Machine-learning estimates for materials that may not exist (not calculations).

| crystal | symmetry | method | lowest photon energy with direct absorption coefficient α_dir ≥ 10 μm⁻¹ [eV] |
|---|---|---|---|
| Bi3TaO7 | P-1, #2 | ML-r2SCAN shifted to the HSE06 gap + SOC | 3.89 |
| K3Ba2Sr4Cl3O18 | C2/c, #15 | ML-r2SCAN shifted to the HSE06 gap | 7.16 |
| C4F2Ag2O4 | P2_1/c, #14 | ML-r2SCAN+rVV10 shifted to the HSE06 gap | 4.62 |
| NaBaBO3 | P63/mmc | ML-r2SCAN shifted to the HSE06 gap | 7.22 |
| KMnO4 | Pnma, #62 | ML-r2SCAN shifted to the HSE06 gap | 3.43 |
| Ac6Br13Cl2Fe2NO11 | Cc, #9 | ML-r2SCAN+U+rVV10 shifted to the HSE06 gap | 3.44 |
| Ca3(BO3)(VO4) | P2_1/m, #11 | ML-r2SCAN shifted to the HSE06 gap | 5.45 |
| Ba2(BO3)Br | P-3m1, #164 | ML-r2SCAN shifted to the HSE06 gap | 6.84 |